Surrogate-model predictions

## Pm-3m LaZn(110) on Fd-3m Ca2Ta2O7(110)
ML-r²SCAN+rVV10 results
remark: this method failed a lab check: work of separation
ideal work of separation: 1.31 J/m^2

## lead (111) bonded to orthorhombic perovskite-type calcium zirconate (001)
ML-r²SCAN+rVV10 results
remark: this method failed a lab check: a work of adhesion's change between two substrates
ideal work of separation: 0.53 J/m^2

## K(110) on HfSiO4(100) (zircon structure)
ML-r²SCAN+rVV10 results
remark: this method failed a lab check: a work of adhesion's change between two substrates
ideal work of separation: 0.69 J/m^2

## P-3m1 PdTe2(0001) on Pm-3n Nb3Au(100)
ML-r²SCAN+rVV10 results
ideal work of separation: 2.77 J/m^2

## NbPd3 (001) with a titanium silicon carbide (0001) overlayer
ML-r²SCAN+rVV10 results
ideal work of separation: 4.78 J/m^2

## Pm-3m Sr3SnO(100) on P-3m1 La2O2S(0001)
ML-r²SCAN+rVV10 results
remark: this method failed a lab check: work of separation
ideal work of separation: 0.84 J/m^2

## cadmium chloride (0001) with a hexagonal zinc sulfide (0001)B overlayer
ML-r²SCAN+rVV10 results
ideal work of separation: 0.23 J/m^2

## potassium hydride (100) with a zinc diarsenide (100) overlayer
ML-r²SCAN+rVV10 results
ideal work of separation: 0.69 J/m^2

## Al(001) on ZrSiO4(101) (zircon structure)
ML-r²SCAN+rVV10 results
remark: this method failed a lab check: a work of adhesion's change between two substrates
ideal work of separation: 1.39 J/m^2

## calcium fluoride (110) with a rubidium selenide (110) overlayer
ML-r²SCAN+rVV10 results
ideal work of separation: 0.66 J/m^2

## rhodium monotelluride (10-10) with a SrPd2 (110) overlayer
ML-r²SCAN+rVV10 results
ideal work of separation: 1.81 J/m^2

## Pm-3m PaIr3(100) on Fm-3m GeTe(110)
ML-r²SCAN+rVV10 results
remark: this method failed a lab check: work of separation
ideal work of separation: 3.17 J/m^2

## Fm-3m Au(100) on P4/mbm Mo3B2(201)
ML-r²SCAN+rVV10 results
ideal work of separation: 3.16 J/m^2

## LaAsTe (001) with a silver aluminum sulfide (110) overlayer
ML-r²SCAN+rVV10 results
ideal work of separation: 0.77 J/m^2

## ditungsten carbide (010) with a Ti6O (10-10) overlayer
ML-r²SCAN+rVV10 results
ideal work of separation: 6.85 J/m^2

## cubic strontium zirconate (110) with a sodium (100) overlayer
ML-r²SCAN+rVV10 results
remark: this method failed a lab check: work of separation
ideal work of separation: 0.53 J/m^2

## indium monotelluride (100) with a CuAl (001) overlayer
ML-r²SCAN+rVV10 results
ideal work of separation: 1.31 J/m^2

## magnesium ditelluride (110) with a RbYS2 (0001) overlayer
ML-r²SCAN+rVV10 results
ideal work of separation: 0.28 J/m^2

## cubic germanium telluride (110) with a FeAl3Si2 (001) overlayer
ML-r²SCAN+rVV10 results
remark: this method failed a lab check: work of separation
ideal work of separation: 1.56 J/m^2

## silver molybdate (111) with a silicon ditelluride (0001) overlayer
ML-r²SCAN+rVV10 results
remark: this method failed a lab check: work of separation
ideal work of separation: 0.51 J/m^2

## R-3m B13C2(01-12) on P63/mmc TaS2(0001)
ML-r²SCAN+rVV10 results
ideal work of separation: 1.89 J/m^2

## sodium (110) bonded to Fe2P-type palladium silicide (10−11)
ML-r²SCAN+rVV10 results
remark: this method has passed no lab check, and failed one on pairs that react
ideal work of separation: 1.54 J/m^2

## LaRu2 (100) with a NdMg2 (100) overlayer
ML-r²SCAN+rVV10 results
ideal work of separation: 2.94 J/m^2

## antimony (0001) bonded to titanium dioxide (001) (brookite type)
ML-r²SCAN+rVV10 results
remark: this method failed a lab check: a work of adhesion's change between two substrates
ideal work of separation: 0.28 J/m^2